Machine-learning estimates for materials that may not exist (not simulated directly).

Compound & Symmetry & System & Functional & Remark & Result \\
\hline
tetragonal Al$_6$Cr$_3$Si$_2$GeF$_{21}$ & I4/m, #87 & - & ML-r²SCAN+rVV10 & - & hole effective mass m$_p$* 19.8 m0 \\
tetragonal Ti$_4$In$_3$GaN$_8$ & P4mm, #99 & - & ML-r2SCAN & without LO-TO splitting & ω$_{max}$(Γ) 707 cm⁻¹ \\
(101) monoclinic Ra$_2$Bi$_2$Te$_5$ surface & P2$_1$/c, #14 & - & ML-r2SCAN & - & valence band maximum below the vacuum level 4.76 eV \\
HfO$_2$–Ru$_3$Ta interface, with 2 O/nm² at the interface & - & - & ML-r2SCAN & a learned potential made the glass & unrelaxed interfacial separation energy per unit area 2.73 J m-2 \\
a-Hf$_{0.54}$Sr$_{0.32}$Sc$_{0.14}$O$_{0.4}$N$_{0.81}$ & - & - & ML-r²SCAN+rVV10 & a learned potential made the glass & dens. 7.17 g/cm^3 \\
amorphous As18In10Se72 & - & - & ML-r²SCAN+rVV10 & a learned potential made the glass & dens. 4.66 g/cm^3 \\
Hf3Zn2P3S2N9 & I-43m & - & ML-r2SCAN & - & predicted bandgap energy 2.59 eV \\
amorphous As76Ti15Mg9 oxynitride with 33% N & - & - & ML-r2SCAN & a learned potential made the glass & predicted E$_{gap}$ (incl. tail states) 1.97 eV \\
monoclinic Sr$_2$Pb$_3$O$_8$ & C2/m, #12 & La at the Pb position, growth conditions most conducive to defect formation & ML-r²SCAN with HSE06 band edges & further charges may be stable & formation energy for E$_F$ in the middle of the band gap 2.05 eV \\
orthorhombic ScHfB$_4$ & Pmmm, #47 & - & ML-PBEsol & - & intrinsic resistivity at 300 K 7.4 μΩ-cm \\
Al3Au2Zn & Fmmm & (110) surface & ML-r2SCAN & - & vacuum work function 4.46 eV \\
orthorhombic La$_3$TaO$_7$ & Pnma, #62 & Cl at the O position & ML-r²SCAN with HSE06 band edges & further charges may be stable & E(+1/0) - E$_{VBM}$ 4.24 eV \\
orthorhombic YAgSnTe$_3$ & Cmcm, #63 & - & ML-r²SCAN+rVV10 & - & predicted bandgap energy 0.72 eV \\
orthorhombic BaPd$_2$Si$_4$ & Cmc2$_1$, #36 & - & ML-r2SCAN & - & shear modulus G 45.8 GPa \\
amorphous Si90Mg10 oxynitride with 34% N & - & - & ML-r2SCAN & a learned potential made the glass & predicted E$_{gap}$ (incl. tail states) 3.62 eV \\
In0.1875Al0.375Ga0.4375As/Al0.0625Ga0.9375As0.5P0.5 on InAs(001) & - & - & ML-HSE06 + spin-orbit coupling & this method failed a lab check & electron barrier from In$_{0.1875}$Al$_{0.375}$Ga$_{0.4375}$As into Al$_{0.0625}$Ga$_{0.9375}$As$_{0.5}$P$_{0.5}$ -0.08 eV \\